Rough figures, taken from calculations and perturbed at random

BN [F-43m], Mo migration by the interstitial mechanism, zinc-blende, charge +2; approximate HSE06; migration barrier for 3D diffusion: 2.26 eV
SiC [P63mc], Al migration by the interstitial mechanism, 4H, charge +3; approximate r2SCAN; migration energy in the (0 0 1) plane: 2.39 eV
diamond cubic silicon [Fd3̄m, no. 227], substitutional Sb paired with substitutional S; approximate HSE06; E_bind (positive if bound) for (S_Si–Sb_Si)⁰ formed from S_Si⁰ + Sb_Si⁺ + e⁻: 0.73 eV
disilicon dinitride oxide [Cmc2₁, no. 36], Asᵢ migration, orthorhombic, charge state +1; approximate r2SCAN (remark: At the highest saddle the closed shell isn't the lowest electronic state; If the spin changes on the way, to 2 unpaired electrons, the barrier in r2SCAN could be as low as 0.53 eV; If the spin changes on the way, to 2 unpaired electrons, the barrier in HSE06 could be as low as 0.58 eV); [0 0 1] migration barrier: 0.26 eV
tetragonal strontium titanate [I4/mcm, no. 140], Sr vacancy paired with Mg substituting for Ti; approximate HSE06 (remark: sensitive to the host's soft mode; the perfect host can distort, which the reference lacks; the host may rearrange around Mg_Ti–v_Sr(0); Mg_Ti–v_Sr(-4) may not be converged); trap level Et − Ev (0/4-): 1.38 eV
scandium oxide [Ia3̄, no. 206], Caᵢ migration, bixbyite, charge state +2; approximate r2SCAN; migration barrier for 3D diffusion: 1.94 eV
wurtzite zinc oxide [P6₃mc, no. 186], Ga substituting for Zn paired with Cl substituting for O; approximate HSE06; E_bind (positive if bound) for (Cl_O–Ga_Zn)²⁺ formed from Cl_O⁺ + Ga_Zn⁺: -0.62 eV
cubic yttrium oxide [Ia3̄, no. 206], native O interstitial paired with a H interstitial; approximate HSE06; trap level Et − Ev (+/-): 2.12 eV
m-hafnium oxide, Li interstitial paired with S substituting for O; approximate HSE06 (remark: some electrons of S_O–Li_i(-1) may be the host's own; some electrons of Li_i(-1) may be the host's own; a level of S_O–Li_i may be missing); E_bind (positive if bound) for (S_O–Liᵢ)⁻ formed from S_O⁰ + Liᵢ⁻: 0.51 eV
indium phosphide [F4̄3m, no. 216], Arᵢ migration, zinc-blende, charge state 0; approximate r2SCAN; migration barrier for 3D diffusion: 0.87 eV
alpha-Al2O3 [R-3c], C on O's site next to interstitial Cu; approximate HSE06 (remark: the host may rearrange around C_O–Cu_i(-3); a level of C_O–Cu_i may be missing); trap depth Ec − Et (-/3-): 0.07 eV
beta-gallium oxide [C2/m, no. 12], native O interstitial paired with Zr substituting for Ga; approximate HSE06; E_bind (positive if bound) for (Zr_Ga–Oᵢ)⁺ formed from Zr_Ga⁺ + Oᵢ⁰: -0.31 eV
cubic indium oxide, Sn substituting for In paired with Ga substituting for In; approximate HSE06; E_bind (positive if bound) for Fermi level at the host's own trapped hole's level: -0.16 eV
alpha-quartz silica [P3₂21, no. 154], P substituting for Si paired with F substituting for O; approximate HSE06 (remark: F_O–P_Si(+2) may not be converged); trap depth Ec − Et (2+/0): 4.82 eV
HZO [Pc, no. 7], La substituting for Zr paired with La substituting for Hf, ordered alloy phase; approximate HSE06; E_bind (positive if bound) for neutral pair from neutral constituents: 0.75 eV
beta-Si3N4 [P63/m], C on N's site next to Ge on Si's site; approximate HSE06 (remark: some electrons of C_N–Ge_Si(-3) may be the host's own); E_bind (positive if bound) for EF at the CBM: -1.27 eV